Values estimated by a neural network for materials that may not exist (not simulated directly):

Calculations on monoclinic RbIr$_{6}$(CN$_{2}$)$_{2}$F$_{21}$ in C2/m with ML-r2SCANh yield a static dielectric constant of 5.05.
Calculations on melt-quenched amorphous In$_{0.37}$Bi$_{0.32}$Ge$_{0.16}$Sb$_{0.15}$ with ML-r2SCAN (remark: a learned potential made the glass) yield a static dielectric constant of 33.4.
With ML-r2SCAN, we obtain for orthorhombic Be$_{2}$GeO$_{4}$ in Pnma an electronic permittivity by r2SCAN of 3.07.
With ML-r2SCAN with HSE06 band edges, we obtain for the 6H-SiC (000-1)–GdB$_{2}$ interface (remark: this method failed a lab check; 4f levels left out) an electron barrier of 2.11 eV.
With ML-r2SCAN, we obtain for paired Ge-on-Zn and Zn-on-Ge antisites in triclinic Sc$_{4}$ZnSi$_{2}$GeO$_{13}$ in P-1 (charge: 0) an energy to exchange two nearby atoms of 1.19 eV.
Calculations on tetragonal Nb$_{2}$VO$_{6}$ in P4$_{2}$/mnm with ML-HSE06 yield an estimated band gap of 0.96 eV.
With ML-HSE06, we obtain for LiCu3Zr2O6 in C2/m an estimated band gap of 3.55 eV.
With ML-HSE06, we obtain for monoclinic C$_{6}$H$_{8}$ICuN$_{2}$ in C2/c an estimated band gap of 2.65 eV.